* a-Ga₃₉Si₁₅Te₄₆: ML-r2SCAN+D3 (remark: a learned potential made the glass) estimated energy gap excluding band tails 1.40 eV
* a-As₇Ge₂₂Se₇₁: ML-r2SCAN+D3 (remark: a learned potential made the glass) estimated energy gap excluding band tails 1.79 eV
* a-As₂₃Ga₄₄S₁₁Sb₂₂: ML-r2SCAN+D3 (remark: a learned potential made the glass) estimated energy gap excluding band tails 1.42 eV
* a-Si₀.₃₅Sc₀.₃₃Al₀.₂₈Y₀.₀₄OxNy (N/(N+O) = 0.31): ML-DFT-HSE06 (remark: a learned potential made the glass) estimated band gap including tail states 4.19 eV
* a-Si₀.₆₉Mg₀.₃₁O₁.₆₉: ML-DFT-r2SCAN (remark: a learned potential made the glass) estimated band gap including tail states 4.39 eV
* a-As₁₇S₄₈Sb₁₀Se₂₅: ML-r2SCAN+D3 (remark: a learned potential made the glass) estimated energy gap excluding band tails 1.63 eV
* a-Y₀.₄₉Mg₀.₃₅Si₀.₁₆O₁.₄₀₅: ML-DFT-HSE06 (remark: a learned potential made the glass) estimated band gap including tail states 5.05 eV
* a-Ge₂₆S₂₆Sb₄Se₄₄: ML-r2SCAN+D3 (remark: a learned potential made the glass) estimated energy gap excluding band tails 1.94 eV
* amorphous Mg55Al22Ta16Si7 oxide: ML-DFT-r2SCAN (remark: a learned potential made the glass) estimated band gap including tail states 4.01 eV
* a-Ge₃₄Se₃₄Te₃₂: ML-DFT-HSE06 (remark: a learned potential made the glass) estimated energy gap excluding band tails 1.57 eV
* amorphous Mg46Al33Ta21 oxide: ML-DFT-HSE06 (remark: a learned potential made the glass) estimated band gap including tail states 5.08 eV
* a-Se₄₃Si₃₀Te₂₇: ML-r2SCAN+D3 (remark: a learned potential made the glass) estimated energy gap excluding band tails 1.83 eV
* a-Sb₁₉Se₃₅Te₄₆: ML-DFT-HSE06 (remark: a learned potential made the glass) estimated energy gap excluding band tails 1.24 eV
* amorphous As69Ta24Ti7 oxynitride with 33% N: ML-DFT-r2SCAN (remark: a learned potential made the glass) estimated band gap including tail states 2.16 eV
* amorphous As75La25 oxynitride with 16% N: ML-DFT-r2SCAN (remark: a learned potential made the glass) estimated band gap including tail states 2.89 eV
* amorphous Si54Ta30Ti16 oxide: ML-DFT-HSE06 (remark: a learned potential made the glass) estimated band gap including tail states 4.81 eV
* a-Si₀.₈₃Sc₀.₁₇OxNy (N/(N+O) = 0.22): ML-DFT-HSE06 (remark: a learned potential made the glass) estimated band gap including tail states 4.52 eV
* a-Si₀.₉₃Mg₀.₀₇O₁.₉₃: ML-DFT-HSE06 (remark: a learned potential made the glass) estimated band gap including tail states 6.00 eV
* a-As₅S₄₂Se₄₅Si₈: ML-DFT-HSE06 (remark: a learned potential made the glass) estimated energy gap excluding band tails 2.67 eV
* amorphous Si61Ti32Mg7 oxide: ML-DFT-r2SCAN (remark: a learned potential made the glass) estimated band gap including tail states 3.18 eV
* a-Mg₀.₅₂Ti₀.₄Si₀.₀₈O₁.₄₈: ML-DFT-r2SCAN (remark: a learned potential made the glass) estimated band gap including tail states 3.20 eV
* amorphous Si13Se87: ML-DFT-HSE06 (remark: a learned potential made the glass) estimated energy gap excluding band tails 2.40 eV
* a-Si₀.₈Ti₀.₂OxNy (N/(N+O) = 0.32): ML-DFT-r2SCAN (remark: a learned potential made the glass) estimated band gap including tail states 1.97 eV
* amorphous As9Ge16Se46Te29: ML-r2SCAN+D3 (remark: a learned potential made the glass) estimated energy gap excluding band tails 1.37 eV
* amorphous Ge12Sb10Se60S18: ML-r2SCAN+D3 (remark: a learned potential made the glass) estimated energy gap excluding band tails 1.61 eV
* a-Ge₁₂Se₆₀Si₁₅Te₁₃: ML-r2SCAN+D3 (remark: a learned potential made the glass) estimated energy gap excluding band tails 1.68 eV
* amorphous Sb oxynitride with 24% N: ML-DFT-HSE06 (remark: a learned potential made the glass) estimated band gap including tail states 2.65 eV
* a-Ge₃₅Se₆₀Si₅: ML-DFT-HSE06 (remark: a learned potential made the glass) estimated energy gap excluding band tails 2.14 eV
* a-As₂₈Si₇Te₆₅: ML-r2SCAN+D3 (remark: a learned potential made the glass) estimated energy gap excluding band tails 1.03 eV
* a-Ge₃₃Se₅₉Si₈: ML-DFT-HSE06 (remark: a learned potential made the glass) estimated energy gap excluding band tails 2.19 eV
* amorphous As23Te77: ML-DFT-HSE06 (remark: a learned potential made the glass) estimated energy gap excluding band tails 1.20 eV
* a-As₉Si₁₀Te₈₁: ML-r2SCAN+D3 (remark: a learned potential made the glass) estimated energy gap excluding band tails 0.99 eV